Rough figures, taken from calculations and perturbed at random

At the approximate hybrid DFT (HSE06) level, a defect pair of S on the N site and S on the N site in wurtzite AlN shows a binding energy E$_{b}$ (isolated defects minus complex) for Fermi energy at the conduction band edge of 0.1 eV.